Compound; Symmetry; Theory; Formation energy [eV per atom]
SrSn2O5; Pbcn; ML-r2SCAN; -2.18
Ag2PtNi; P21/m; ML-r2SCAN; 0.04
Al4CuNiO8; P-1; ML-r2SCAN; -2.63
LaRhWO6; P1; ML-r2SCAN+U; -2.41
Cs2BaPaSe4; P2/m; ML-r2SCAN+rVV10; -1.82
Ba3In2; C2/c; ML-r2SCAN; -0.48
GaBN2; I-42d; ML-r2SCAN+rVV10; -0.85
Cs21K7GaP8Pt3; C2/m; ML-r2SCAN; -0.38